Machine-learning estimates (not first-principles results).

BaRh2Mn2 (P21/c), single Rh ↔ Mn site swap, charge: 0; ML-r²SCAN; energy to exchange two nearby atoms 0.9 eV
YP7 (P21/c); ML-r²SCAN; hole mass 1.0 m_e
Tl(0001) on HfC(110) (rock salt structure); ML-r2SCAN+rVV10 (remark: this method failed a lab check); work of separation 2.1 J/m²
Cs3GeBi2Te7Se9 (P21), Ge on Bi's site; ML-DD-RSH-CAM (remark: further charges may be stable); transition level above valence band (0/-1) 0.7 eV
ScRu2P (P4/mmm); ML-r²SCAN; formation energy -0.9 eV per atom
amorphous Ta21Ge15Sb10Se54; ML-r2SCAN+rVV10 (remark: a learned potential made the glass); Young's modulus 35 GPa
Ag23GaBAs7S32 (Cm); ML-r2SCANh; formation energy -0.2 eV per atom
amorphous Ge18Sb15Te54Si13; ML-r2SCAN+D3 (remark: a learned potential made the glass); formation energy 0.0 eV/atom
ZrAg/AlGaN2(000-1) contact; ML-r²SCAN; interface energy 0.3 J/m²
SrV3Co4Ge8 (Cmc21); ML-r²SCAN; formation energy -0.2 eV per atom
Na8RhSi7N16 (I-4), neutral N vacancy, N-rich; ML-r²SCAN; formation energy 0.4 eV
amorphous Si27C73 (at.%, ρ = 2.855 g/cm³); ML-r2SCAN+rVV10 (remark: a learned potential made the glass); formation energy 0.5 eV/atom